# Approximate values from a learned model for materials that may not exist (not calculations)

compound & space group & system & functional & remark & result \\
\hline
tetragonal Cd2GeP4Si & I-4, tetragonal & substitutional antimony on the germanium site, in the growth that favours it most & ML-r2SCAN with HSE06 band edges & further charges may be stable & formation energy for EF in the middle of the band gap 1.17 eV \\
PdGe on Ge(110) & - & - & ML-r2SCAN with HSE06 band edges & this method failed a lab check & barrier height ΦBn 0.65 eV \\